These calculated values have been blurred a little, so none is exact.

Entry for S on As's site next to Si on Ga's site in CuAu-I ordered InGaAs2 (P-4m2, an ordered alloy): approximate hybrid DFT (HSE06) binding energy (Fermi level at the valence band maximum, positive means attraction) = -0.20 eV.
Applied to the Zn_Ga-Al_Ga associate in monoclinic gallium sesquioxide, approximate PBE0 gives the binding energy ((Al_Ga-Zn_Ga)^• formed from Al_Ga^× + Zn_Ga^•, positive means attraction) as about 0.2 eV.
The binding energy (Fermi level at the conduction band minimum, positive means attraction) that approximate hybrid DFT (HSE06) assigns to the V_O-Ge_La associate in hexagonal lanthanum sesquioxide is about 0.65 eV.
Entry for the Zr_Hf-Sn_Hf associate in monoclinic hafnium(IV) oxide (No. 14): approximate hybrid DFT (HSE06) binding energy (Fermi level at the host's own trapped hole's level, positive means attraction) = 0.30 eV.
Going by approximate hybrid DFT (HSE06), the binding energy (Fermi level in the middle of the gap, positive means attraction) for In on Si's site next to Sb on Si's site in diamond cubic Si (Fd-3m) should be 0.7 eV.
Note that the approximate hybrid DFT (HSE06) binding energy (Fermi level in the middle of the gap, positive means attraction) for Hf on Al's site next to Sr on La's site in rhombohedral LaAlO3 (R-3c) is 0.06 eV.
For a system consisting of the V_Ga-Ca_Ga associate in hexagonal gallium mononitride (remark: the host may rearrange around Ca_Ga–v_Ga(0); Ca_Ga–v_Ga can rearrange into a lower defect), the approximate hybrid DFT (HSE06) binding energy (Fermi level in the middle of the gap, positive means attraction) is about 1.03 eV.
Our approximate hybrid DFT (HSE06) estimate of the binding energy ((Mg_B-Mg_B)′ formed from Mg_B′ + Mg_B^×, positive means attraction) for Mg on B's site next to Mg on B's site in BN (F-43m) is about 0.33 eV.
The approximate hybrid DFT (HSE06) prediction for the binding energy (Fermi level at the conduction band minimum, positive means attraction) of the Ga_i-Al_Ga associate in wurtzite gallium mononitride (remark: the host may rearrange around Al_Ga–Ga_i(+1)) is about 0.0 eV.
Going by approximate DFT (r2SCAN), the binding energy ((Mg_Al-H_i)′′ formed from Mg_Al′ + H_i′, positive means attraction) for the H_i-Mg_Al associate in wurtzite aluminium nitride (No. 186) should be -0.45 eV.
Entry for the H_i-Zn_Ga associate in gallium(III) antimonide-I (remark: the host may rearrange around H_i(-1)): approximate hybrid DFT (HSE06) binding energy (Fermi level at the conduction band minimum, positive means attraction) = about 0.12 eV.
For Cd on Ga's site next to P on N's site in wurtzite GaN (P63mc) (remark: Cd_Ga–P_N can rearrange into a lower defect), the binding energy (Fermi level in the middle of the gap, positive means attraction) at the approximate hybrid DFT (HSE06) level of theory is about -0.2 eV.
Evaluating the binding energy ((Hf_In-O_i)^•• formed from Hf_In^• + O_i^•, positive means attraction) for Hf on In's site next to interstitial O in bixbyite In2O3 (Ia-3) with approximate DFT (r2SCAN) gives -0.1 eV.
For the binding energy ((Ge_Zr-Ta_Zr)′ formed from Ge_Zr′′ + Ta_Zr^•, positive means attraction) of the Ta_Zr-Ge_Zr associate in monoclinic zirconium(IV) oxide (No. 14), approximate PBE0 yields about 0.46 eV.
